largely disordered HfPt on amorphous ZrO2 by ML-DFT-r2SCAN (remark: a learned potential made the glass) → work per unit area to separate the interface without relaxation 4.46 J/m²
HfO2/Ti3Ir interface, with 7 interfacial O atoms per nm² by ML-DFT-r2SCAN (remark: a learned potential made the glass) → work per unit area to separate the interface without relaxation 3.83 J/m²
HfSiO4/LuZr interface by ML-DFT-r2SCAN (remark: a learned potential made the glass) → work per unit area to separate the interface without relaxation 3.05 J/m²
Al2O3/crystalline Mo3Ru interface, with 4.5 interfacial O atoms per nm² by ML-DFT-r2SCAN (remark: a learned potential made the glass) → work per unit area to separate the interface without relaxation 2.11 J/m²
SiO2/In3Hf interface by ML-DFT-r2SCAN (remark: a learned potential made the glass) → work per unit area to separate the interface without relaxation 0.14 J/m²
Al2O3/YW interface, with 4.5 interfacial O atoms per nm² by ML-DFT-r2SCAN (remark: a learned potential made the glass) → work per unit area to separate the interface without relaxation 3.01 J/m²
BaSb on amorphous ZrO2 with 2 O/nm² between them by ML-DFT-r2SCAN (remark: a learned potential made the glass) → work per unit area to separate the interface without relaxation 2.41 J/m²
crystalline Ba3V on amorphous HfO2 with 7 O/nm² between them by ML-DFT-r2SCAN (remark: a learned potential made the glass) → work per unit area to separate the interface without relaxation 2.80 J/m²
Al2O3/crystalline Ti3Ag interface, with 2 interfacial O atoms per nm² by ML-DFT-r2SCAN (remark: a learned potential made the glass) → work per unit area to separate the interface without relaxation 3.23 J/m²
ZrO2/largely disordered MoV interface by ML-DFT-r2SCAN (remark: a learned potential made the glass) → work per unit area to separate the interface without relaxation 3.38 J/m²
Al2O3/Nb3Au interface by ML-DFT-r2SCAN (remark: a learned potential made the glass) → work per unit area to separate the interface without relaxation 1.72 J/m²
ZrO2/Zn3Sb interface by ML-DFT-r2SCAN (remark: a learned potential made the glass) → work per unit area to separate the interface without relaxation 0.79 J/m²
Al2O3/HfZr interface by ML-DFT-r2SCAN (remark: a learned potential made the glass) → work per unit area to separate the interface without relaxation 3.79 J/m²
largely disordered TcV on amorphous Al2O3 with 2 O/nm² between them by ML-DFT-r2SCAN (remark: a learned potential made the glass) → work per unit area to separate the interface without relaxation 2.49 J/m²
SbY on amorphous Al2O3 with 4.5 O/nm² between them by ML-DFT-r2SCAN (remark: a learned potential made the glass) → work per unit area to separate the interface without relaxation 2.84 J/m²
TiSn on amorphous HfO2 by ML-DFT-r2SCAN (remark: a learned potential made the glass) → work per unit area to separate the interface without relaxation 1.57 J/m²